{"formula": "Hf0.7Ta0.3O2.15 gate dielectric on 1L MoS2", "xc": "ML-r2SCAN with hybrid band edges", "remark": "a learned potential made the glass; this method failed a lab check", "CBO (Hf0.7Ta0.3O2.15 relative to MoS2) [eV]": 1.83}
{"formula": "amorphous Pr0.9Zr0.1O1.55 on InGaAs2", "xc": "ML-r2SCAN with hybrid band edges", "remark": "a learned potential made the glass; this method failed a lab check; 4f levels left out", "CBO (Pr0.9Zr0.1O1.55 relative to InGaAs2) [eV]": 2.60}
{"formula": "Sc2O3 gate dielectric on InSb", "xc": "ML-r2SCAN with hybrid band edges", "remark": "a learned potential made the glass; this method failed a lab check", "CBO (Sc2O3 relative to InSb) [eV]": 3.16}
{"formula": "Nb0.7Al0.3O2.2 gate dielectric on 3C-SiC", "xc": "ML-r2SCAN with hybrid band edges", "remark": "a learned potential made the glass; this method failed a lab check", "CBO (Nb0.7Al0.3O2.2 relative to 3C-SiC) [eV]": 0.93}
{"formula": "amorphous La0.7Sc0.3O1.5 on GaN", "xc": "ML-r2SCAN with hybrid band edges", "remark": "a learned potential made the glass; this method failed a lab check", "CBO (La0.7Sc0.3O1.5 relative to GaN) [eV]": 1.74}
{"formula": "Ta2Ti2O9 gate dielectric on 1L WS2", "xc": "ML-r2SCAN with hybrid band edges", "remark": "a learned potential made the glass; this method failed a lab check", "CBO (Ta2Ti2O9 relative to WS2) [eV]": 0.33}
{"formula": "Be0.2Ca0.8O gate dielectric on 4H-SiC", "xc": "ML-r2SCAN with hybrid band edges", "remark": "a learned potential made the glass; this method failed a lab check", "CBO (Ca0.8Be0.2O1 relative to 4H-SiC) [eV]": -0.31}
{"formula": "amorphous Ga0.7Tm0.3O1.5 on GaN", "xc": "ML-r2SCAN with hybrid band edges", "remark": "a learned potential made the glass; this method failed a lab check; 4f levels left out", "CBO (Ga0.7Tm0.3O1.5 relative to GaN) [eV]": 0.72}
{"formula": "Si0.6Mg0.4Se1.6 gate dielectric on GaN", "xc": "ML-r2SCAN with hybrid band edges", "remark": "a learned potential made the glass; this method failed a lab check", "CBO (Si0.6Mg0.4Se1.6 relative to GaN) [eV]": 1.76}
{"formula": "Pr0.6Ga0.4O1.5 gate dielectric on SiGe3", "xc": "ML-r2SCAN with hybrid band edges", "remark": "a learned potential made the glass; this method failed a lab check; 4f levels left out", "CBO (Pr0.6Ga0.4O1.5 relative to SiGe3) [eV]": 1.92}
{"formula": "Si0.9Al0.1O1.19N0.51 gate dielectric on 4H-SiC", "xc": "ML-r2SCAN with hybrid band edges", "remark": "a learned potential made the glass; this method failed a lab check", "CBO (Si0.9Al0.1O1.19N0.51 relative to 4H-SiC) [eV]": 2.31}
{"formula": "Si2Ta2O9 gate dielectric on 4H-SiC", "xc": "ML-r2SCAN with hybrid band edges", "remark": "a learned potential made the glass; this method failed a lab check", "CBO (Si2Ta2O9 relative to 4H-SiC) [eV]": 0.97}